Values estimated by a neural network for possibly hypothetical materials

[ML-r2SCAN, quasi-harmonic to first order] MnZrO3 (R-3): average linear CTE at 300 K (r2SCAN) = 8.5 ppm/°C
[ML-r2SCAN meta-GGA] SrZnO2 (Pnma): average linear thermal expansion coefficient at 300 K = 11.7 ppm/°C
[ML-r2SCAN meta-GGA] rhombohedral Sr3(AsO4)2 (No. 166): average linear thermal expansion coefficient at 300 K = 15.9 ppm/°C
[ML-r2SCAN meta-GGA] tetragonal PuGe2 (No. 141): average linear thermal expansion coefficient at 300 K = 16.1 ppm/°C
[ML-r2SCAN, quasi-harmonic to first order] orthorhombic In3ScO6 (No. 36): average linear CTE at 300 K (r2SCAN) = 8.1 ppm/°C
[ML-r2SCAN, quasi-harmonic to first order] hexagonal Au6AlSi (No. 187): average linear CTE at 300 K (r2SCAN) = 20.1 ppm/°C
[ML-r2SCAN, quasi-harmonic to first order] Ca4BiSb4NO14 (Pnma): average linear CTE at 300 K (r2SCAN) = 8.5 ppm/°C
[ML-r2SCAN, quasi-harmonic to first order] AgIn2Ga (P4/mmm): average linear CTE at 300 K (r2SCAN) = 26.0 ppm/°C
[ML-r2SCAN meta-GGA] hexagonal Ti5Sn3 (No. 193): average linear thermal expansion coefficient at 300 K = 9.3 ppm/°C
[ML-r2SCAN, quasi-harmonic to first order] rhombohedral B2Se3 (No. 167): average linear CTE at 300 K (r2SCAN) = 14.0 ppm/°C
[ML-r2SCAN meta-GGA] γ-Bi2MoO6: average linear thermal expansion coefficient at 300 K = 11.7 ppm/°C
[ML-r2SCAN, quasi-harmonic to first order] triclinic SrCr2SnPb2O10 (No. 2): average linear CTE at 300 K (r2SCAN) = 7.7 ppm/°C
[ML-r2SCAN, quasi-harmonic to first order] orthorhombic W3BC2 (No. 63): average linear CTE at 300 K (r2SCAN) = 4.8 ppm/°C
[ML-r2SCAN, quasi-harmonic to first order] tetragonal Zr6CrGe2C4 (No. 107): average linear CTE at 300 K (r2SCAN) = 6.9 ppm/°C
[ML-r2SCAN meta-GGA] Ga3Ta2Al18 (Fd-3m): average linear thermal expansion coefficient at 300 K = 13.6 ppm/°C
[ML-r2SCAN+U] orthorhombic GdTaO3 (No. 62): average linear thermal expansion coefficient at 300 K = 6.8 ppm/°C
[ML-r2SCAN+rVV10] orthorhombic ordered SrGd2Hf0.5Ti0.5O6 (No. 36): average linear thermal expansion coefficient at 300 K = 7.7 ppm/°C
[ML-r2SCAN meta-GGA] cubic Sr2CuSeO6 (No. 225): average linear thermal expansion coefficient at 300 K = 13.2 ppm/°C
[ML-r2SCAN, quasi-harmonic to first order] monoclinic AgV2O6 (No. 14): average linear CTE at 300 K (r2SCAN) = 9.6 ppm/°C
[ML-r2SCAN, quasi-harmonic to first order] Hf5ZnAl3 (P63/mcm): average linear CTE at 300 K (r2SCAN) = 8.3 ppm/°C
[ML-r2SCAN, quasi-harmonic to first order] monoclinic Ba3O2Te (No. 14): average linear CTE at 300 K (r2SCAN) = 15.0 ppm/°C
[ML-r2SCAN, quasi-harmonic to first order] orthorhombic Ca6Pt2Au (No. 71): average linear CTE at 300 K (r2SCAN) = 15.7 ppm/°C
[ML-r2SCAN, quasi-harmonic to first order] hexagonal Ta3Nb2Mo5Pt3Rh2 (No. 189): average linear CTE at 300 K (r2SCAN) = 6.7 ppm/°C
[ML-r2SCAN+rVV10, quasi-harmonic to first order] orthorhombic Li2Mg9Ta2N10 (No. 51): average linear CTE at 300 K (r2SCAN) = 8.5 ppm/°C
[ML-r2SCAN+rVV10, quasi-harmonic to first order] tetragonal Ca10Sn4O3 (No. 139): average linear CTE at 300 K (r2SCAN) = 14.7 ppm/°C
[ML-r2SCAN meta-GGA] hexagonal Sc5NiSb3 (No. 193): average linear thermal expansion coefficient at 300 K = 13.5 ppm/°C
[ML-r2SCAN, quasi-harmonic to first order] rhombohedral Sc4Be3Ga (No. 166): average linear CTE at 300 K (r2SCAN) = 11.9 ppm/°C
[ML-r2SCAN, quasi-harmonic to first order] tetragonal Lu2BC2 (No. 139): average linear CTE at 300 K (r2SCAN) = 6.8 ppm/°C
[ML-r2SCAN, quasi-harmonic to first order] triclinic Eu2MoN4 (No. 2): average linear CTE at 300 K (r2SCAN) = 7.8 ppm/°C
[ML-r2SCAN meta-GGA] BaSrAuSi3 (Fmmm): average linear thermal expansion coefficient at 300 K = 12.0 ppm/°C
[ML-r2SCAN meta-GGA] Sc7Cu3Sb13 (C2/m): average linear thermal expansion coefficient at 300 K = 14.5 ppm/°C
[ML-r2SCAN+rVV10, quasi-harmonic to first order] tetragonal CdSnAs2 (No. 122): average linear CTE at 300 K (r2SCAN) = 5.1 ppm/°C